Surrogate-model predictions

ML-estimated HSE06 predicts that the Co_i-N_i complex in monoclinic HfO2 (remark: shallow levels aren't counted) has a +1/0 charge-state transition energy above the VBM of 3.1 eV.
ML-estimated HSE06 predicts that Se on As's site next to interstitial Li in zinc-blende GaAs (remark: shallow levels aren't counted) has a ε(+2/0) − E_V of 1.2 eV.